Estimated by a model fitted to DFT

compound, system, method, migration barrier [eV]
4H-SiC, "bismuth interstitial migration, charge state +1", estimated DFT (r2SCAN), 2.52